{"compound": "monoclinic ZnP₂N₄", "space_group": "C2/c", "method": "ML-r2SCAN", "isotopically pure average lattice thermal conductivity at 300 K (r2SCAN, BTE) [W m⁻¹ K⁻¹]": 12.5}
{"compound": "orthorhombic SrEr₂NiO₅", "space_group": "Immm", "system": "at a temperature of 300 K", "method": "ML-r²SCAN+U", "lattice thermal conductivity without isotope scattering [W m⁻¹ K⁻¹]": 2.61}
{"compound": "trigonal LiZr₃Co₃SnAs₂", "space_group": "P3m1", "system": "temperature: 300", "method": "ML-r²SCAN+rVV10", "isotopically pure average lattice thermal conductivity at 300 K (r2SCAN, BTE) [W m⁻¹ K⁻¹]": 10.3}
{"compound": "C10H10N4O8U", "space_group": "P-1", "system": "at 300 K", "method": "ML-r2SCAN", "lattice thermal conductivity without isotope scattering [W m⁻¹ K⁻¹]": 1.57}
{"compound": "monoclinic AlTaO₃", "space_group": "P2₁/c", "method": "ML-r2SCAN", "isotopically pure average lattice thermal conductivity at 300 K (r2SCAN, BTE) [W m⁻¹ K⁻¹]": 13.4}
{"compound": "SrAlVO5", "space_group": "C2/c", "system": "at 300 K", "method": "ML-r2SCAN", "lattice thermal conductivity without isotope scattering [W m⁻¹ K⁻¹]": 3.8}
{"compound": "tetragonal LiAgAl₂Te₄", "space_group": "I4̄", "system": "temperature: 300", "method": "ML-r2SCAN", "isotopically pure average lattice thermal conductivity at 300 K (r2SCAN, BTE) [W m⁻¹ K⁻¹]": 2.88}
{"compound": "CsNdMgTe3", "space_group": "Cmcm", "method": "ML-r²SCAN+rVV10", "isotopically pure average lattice thermal conductivity at 300 K (r2SCAN, BTE) [W m⁻¹ K⁻¹]": 0.92}
{"compound": "monoclinic KIn₆SbAs₄Te₂", "space_group": "Pc", "method": "ML-r²SCAN+rVV10", "isotopically pure average lattice thermal conductivity at 300 K (r2SCAN, BTE) [W m⁻¹ K⁻¹]": 1.86}
{"compound": "monoclinic PbTiO₃", "space_group": "C2/c", "method": "ML-r²SCAN+rVV10", "isotopically pure average lattice thermal conductivity at 300 K (r2SCAN, BTE) [W m⁻¹ K⁻¹]": 1.80}
{"compound": "BaCoV2O7", "space_group": "P-1", "system": "at 300 K", "method": "ML-r²SCAN+U", "lattice thermal conductivity without isotope scattering [W m⁻¹ K⁻¹]": 2.07}
{"compound": "orthorhombic Lu₃SnCl₇", "space_group": "Amm2", "system": "at a temperature of 300 K", "method": "ML-r2SCAN", "lattice thermal conductivity without isotope scattering [W m⁻¹ K⁻¹]": 1.31}
{"compound": "triclinic Y₃ScS₆", "space_group": "P1", "system": "at a temperature of 300 K", "method": "ML-r2SCAN", "lattice thermal conductivity without isotope scattering [W m⁻¹ K⁻¹]": 3.3}
{"compound": "H14C17N3O", "space_group": "Cm", "system": "at 300 K", "method": "ML-r2SCAN", "lattice thermal conductivity without isotope scattering [W m⁻¹ K⁻¹]": 2.14}
{"compound": "orthorhombic Ga₂Ag₂TeSeS₂", "space_group": "Pnma", "system": "at a temperature of 300 K", "method": "ML-r2SCAN", "lattice thermal conductivity without isotope scattering [W m⁻¹ K⁻¹]": 0.59}
{"compound": "monoclinic Ba₂LaLi₅S₆", "space_group": "C2/m", "system": "at a temperature of 300 K", "method": "ML-r2SCAN", "lattice thermal conductivity without isotope scattering [W m⁻¹ K⁻¹]": 2.34}
{"compound": "triclinic LiC₅H₃O₄N₂·H₂O", "space_group": "P1", "system": "at a temperature of 300 K", "method": "ML-r²SCAN+rVV10", "lattice thermal conductivity without isotope scattering [W m⁻¹ K⁻¹]": 2.71}
{"compound": "LuYO3", "space_group": "C2", "system": "temperature: 300", "method": "ML-r2SCAN", "isotopically pure average lattice thermal conductivity at 300 K (r2SCAN, BTE) [W m⁻¹ K⁻¹]": 11.0}
{"compound": "rhombohedral Rb₃Si₄As₇O₂₃", "space_group": "R3̄m", "method": "ML-r2SCAN", "isotopically pure average lattice thermal conductivity at 300 K (r2SCAN, BTE) [W m⁻¹ K⁻¹]": 2.38}
{"compound": "triclinic LiCuRh₂S₄", "space_group": "P1̄", "method": "ML-r2SCAN", "isotopically pure average lattice thermal conductivity at 300 K (r2SCAN, BTE) [W m⁻¹ K⁻¹]": 5.8}
{"compound": "monoclinic Be₉Sn₇Ge₂As₁₈", "space_group": "Cm", "system": "at a temperature of 300 K", "method": "ML-r2SCAN", "lattice thermal conductivity without isotope scattering [W m⁻¹ K⁻¹]": 21.1}
{"compound": "rhombohedral Ca₃ZnSiO₆", "space_group": "R3̄c", "system": "at a temperature of 300 K", "method": "ML-r²SCAN+U", "lattice thermal conductivity without isotope scattering [W m⁻¹ K⁻¹]": 3.7}
{"compound": "tetragonal Ti₂FeNiAs₂", "space_group": "I4̄2d", "system": "at a temperature of 300 K", "method": "ML-r2SCAN", "lattice thermal conductivity without isotope scattering [W m⁻¹ K⁻¹]": 20.6}
{"compound": "tetragonal BaSnGeSbP", "space_group": "P4₂", "system": "temperature: 300", "method": "ML-r2SCAN", "isotopically pure average lattice thermal conductivity at 300 K (r2SCAN, BTE) [W m⁻¹ K⁻¹]": 0.58}